Rough figures, taken from calculations and perturbed at random

crystal & symmetry & system & functional & remark & result \\
\hline
polar orthorhombic HfO2 & - & O vacancy next to F substituting for O & approximate HSE06 & - & stabilization energy of the pair in F_O(+1) + v_O(+2) → F_O–v_O(+3) -0.19 eV \\
α-Al2O3 & - & Ge_Al-V_Al pair & approximate HSE06 & Ge_Al–v_Al can rearrange into a lower defect; v_Al can rearrange into a lower defect & defect-pair binding energy for Ge_Al(+1) + v_Al(-3) → Ge_Al–v_Al(-2) 1.58 eV \\
orthorhombic Si2N2O & - & oxygen vacancy next to a missing silicon atom & approximate HSE06 & v_O–v_Si(-3) may not be converged; v_Si(-3) may not be converged; v_Si can rearrange into a lower defect & binding energy associated with v_O(0) + v_Si(-3) → v_O–v_Si(-3) 2.59 eV \\
4H-SiC & P63mc & complex of a vacant C site and substitutional B on the C site at nearest-neighbour separation & approximate HSE06 & - & binding energy (positive if they attract) (B_C(-1) + v_C(+1) → B_C–v_C(0)) 1.04 eV \\
wurtzite AlN & - & C occupying one N site immediately neighbouring Zn at a site normally held by Al & approximate HSE06 & C_N–Zn_Al(+4) can rearrange into a lower defect; C_N–Zn_Al(+4) may not be converged; C_N–Zn_Al(+3) has rearranged away from the named sites & +4/+3 level, VBM-referenced 1.12 eV \\
rutile TiO2 & - & substitutional W on the Ti sublattice diffusing with a Ti vacancy carrying total charge -2 & approximate r2SCAN & - & hopping barrier for long-range diffusion (along [0 0 1]) 2.27 eV \\
GeO2 & P3121 & interstitially diffusing As with charge -1, α-quartz & approximate HSE06 & - & long-range migration barrier (at least along [0 0 1]) 1.03 eV \\
crystalline InGaZnO4, with Ga and Zn ordered in rows & - & Al on Ga's site next to Al on Ga's site & approximate HSE06 & - & binding energy for Al_Ga(0) + Al_Ga(0) → Al_Ga–Al_Ga(0) 0.28 eV \\
bixbyite In2O3 & - & Si_int^+4 & approximate r2SCAN & - & hopping barrier for long-range diffusion (in all three dimensions) 2.58 eV \\
HfZrO4 & Pc & F_O-V_Hf complex, an ordered alloy & approximate HSE06 & the host may rearrange around F_O–v_Hf(0); F_O–v_Hf can rearrange into a lower defect & (0/-3) level measured from the valence band maximum 1.41 eV \\
bulk 2H-MoS2 & - & P-on-S substitution adjacent to P substituting for S & approximate HSE06 & P_S–P_S(-2) has its parts in two layers & binding energy evaluated at the conduction band's bottom -0.01 eV \\
silicon & - & Sn_Si-Si_i complex & approximate HSE06 & - & Fermi-level-dependent binding energy at mid-gap -0.66 eV \\
rhombohedral LaAlO3 & R-3c & single N atom replacing O in the first coordination shell of a vacancy on the Al sublattice & approximate HSE06 & - & binding energy (positive if they attract) (Fermi level at mid-gap) -0.96 eV \\